Surrogate-model predictions

AsGa, Ga-on-As antisite defect complexed with C at the Ga position by estimated HSE06 => binding energy of the complex (energy released on pairing) for neutral pair from neutral constituents 2.26 eV